Surrogate-model predictions

Within ML-estimated hybrid DFT (HSE06), the Nb–N complex (Nb$_{\mathrm{C}}$–N$_{\mathrm{i}}$) in 4H-SiC (P6$_3$mc) (remark: shallow levels aren't counted) is found to have a trap level E$_t$ − E$_v$ (+2/+1) of 0.57 eV.
Within ML-estimated hybrid DFT (HSE06), the Be–Na complex (Be$_{\mathrm{In}}$–Na$_{\mathrm{Ga}}$) in Ga1 In1 O4 Zn1 (P2/m) (an ordered alloy) (remark: shallow levels aren't counted) is found to have a trap level E$_t$ − E$_v$ (-1/-2) of 1.36 eV.
The S–H complex (S$_{\mathrm{O}}$–H$_{\mathrm{i}}$) in cuprite Cu$_2$O was studied in ML-hybrid DFT (HSE06) (remark: shallow levels aren't counted), where its trap level E$_t$ − E$_v$ (+1/0) equals 0.92 eV.
Within surrogate hybrid DFT (HSE06), the As–Y complex (As$_{\mathrm{N}}$–Y$_{\mathrm{Al}}$) in 2H-AlN (remark: shallow levels aren't counted) is found to have a trap level E$_t$ − E$_v$ (+1/0) of 1.59 eV.
Within surrogate hybrid DFT (HSE06), the Ta–vacancy complex (Ta$_{\mathrm{Al}}$–V$_{\mathrm{O}}$) in α-Al$_2$O$_3$ (remark: shallow levels aren't counted) is found to have a trap level E$_t$ − E$_v$ (-1/-2) of 7.07 eV.
Within surrogate hybrid DFT (HSE06), the Se–H complex (Se$_{\mathrm{O}}$–H$_{\mathrm{i}}$) in c-In$_2$O$_3$ (remark: shallow levels aren't counted) is found to have a trap level E$_t$ − E$_v$ (+7/+5) of 0.22 eV.
The In–H complex (In$_{\mathrm{Zr}}$–H$_{\mathrm{i}}$) in monoclinic ZrO$_2$ (P2$_1$/c) was studied in ML-hybrid DFT (HSE06) (remark: shallow levels aren't counted), where its trap level E$_t$ − E$_v$ (0/-2) equals 4.27 eV.
Within estimated hybrid DFT (HSE06), In on Y's site next to interstitial O in cubic Y2O3 (Ia-3) (remark: shallow levels aren't counted) is found to have a trap level E$_t$ − E$_v$ (+2/+1) of 0.7 eV.
Within ML-hybrid DFT (HSE06), the Cu–Cu complex (Cu$_{\mathrm{i}}$–Cu$_{\mathrm{i}}$) in baddeleyite-type HfO$_2$ (remark: shallow levels aren't counted) is found to have a trap level E$_t$ − E$_v$ (+2/0) of 4.41 eV.
An Al substitutional neighboring the vanadium interstitial in diamond cubic Si (Fd-3m) was studied in ML-estimated hybrid DFT (HSE06) (remark: shallow levels aren't counted), where its trap level E$_t$ − E$_v$ (+1/0) equals 0.88 eV.
Within ML-predicted hybrid DFT (HSE06), the As–Si complex (As$_{\mathrm{N}}$–Si$_{\mathrm{B}}$) in h-BN (remark: shallow levels aren't counted) is found to have a trap level E$_t$ − E$_v$ (+1/0) of 3.02 eV.
Within ML-estimated hybrid DFT (HSE06), Si on Ga's site next to interstitial Li in zinc-blende GaAs (F-43m) (remark: shallow levels aren't counted) is found to have a trap level E$_t$ − E$_v$ (+2/0) of 1.22 eV.
Within ML-hybrid DFT (HSE06), the Ag–Y complex (Ag$_{\mathrm{Zn}}$–Y$_{\mathrm{Zn}}$) in zincite (ZnO) (remark: shallow levels aren't counted) is found to have a trap level E$_t$ − E$_v$ (+1/0) of 0.73 eV.
Within ML-predicted hybrid DFT (HSE06), the As–Be complex (As$_{\mathrm{O}}$–Be$_{\mathrm{Ga}}$) in β-Ga$_2$O$_3$ (remark: shallow levels aren't counted) is found to have a trap level E$_t$ − E$_v$ (+4/+2) of 1.64 eV.
Within ML-hybrid DFT (HSE06), the Ag–vacancy complex (Ag$_{\mathrm{Zr}}$–V$_{\mathrm{O}}$) in ordered Hf$_{0.5}$Zr$_{0.5}$O$_2$ (Pc) (an ordered alloy) (remark: shallow levels aren't counted) is found to have a trap level E$_t$ − E$_v$ (+1/0) of 1.26 eV.
The Na–Se complex (Na$_{\mathrm{Si}}$–Se$_{\mathrm{N}}$) in N2 O1 Si2 (Cmc2$_1$) was studied in surrogate hybrid DFT (HSE06) (remark: shallow levels aren't counted), where its trap level E$_t$ − E$_v$ (+1/0) equals 0.73 eV.